Crystal	Space group	System	Theory	Remark	IP [eV]
orthorhombic Sr4InSbO8	Cmmm	(110)-oriented surface, from the bulk band edges	ML-HSE06 hybrid DFT	-	5.05
KBi2GaTe4	Cmc21	(310) surface, from the bulk band edges	ML-HSE06 hybrid DFT	-	4.92
monoclinic Mg3Nb2O8	C2/c	(010)-oriented surface, from the bulk band edges	ML-r2SCAN meta-GGA	-	7.13
K2ZnO2	Ibam	(010) surface, from the bulk band edges	ML-r²SCAN+U	-	2.92
orthorhombic LiBaPuS3	Cmcm	(111)-oriented surface, from the bulk band edges	ML-HSE06 hybrid DFT	-	4.63
monoclinic CaGe(PO4)2	C2/m	(11-2)-oriented surface, from the bulk band edges	ML-r2SCAN meta-GGA	-	8.30
triclinic Au2F5	P-1	(120)-oriented surface, from the bulk band edges	ML-r2SCAN meta-GGA	-	7.86
orthorhombic TmAgSe2	P2_12_12_1	(010)-oriented surface, from the bulk band edges	ML-HSE06 hybrid DFT	4f levels left out	6.22
orthorhombic In2SnMgN4	Pmn2_1	(120)-oriented surface, from the bulk band edges	ML-HSE06 hybrid DFT	-	5.72
monoclinic FeSi23O48	C2	(221)-oriented surface, from the bulk band edges	ML-HSE06 hybrid DFT	-	8.51
monoclinic Fe2AlO4	C2/c	(31-4)-oriented surface, from the bulk band edges	ML-HSE06 hybrid DFT	-	5.53
monoclinic silicon disulfide (SiS2)	P2_1/c	(100)-oriented surface, from the bulk band edges	ML-HSE06 hybrid DFT	-	7.35
Hf2SeO6	P-1	(102) surface, from the bulk band edges	ML-r²SCAN+U	-	6.88
monoclinic CaMn2Te2	P2_1/m	(10-1)-oriented surface, from the bulk band edges	ML-HSE06 hybrid DFT	-	4.44
triclinic C9H11Ge2NO13	P-1	(010)-oriented surface, from the bulk band edges	ML-HSE06 hybrid DFT	-	7.78
hexagonal Ga3(TeO6)(BO3)	P6_3	(10-10)-oriented surface, from the bulk band edges	ML-HSE06 hybrid DFT	-	9.66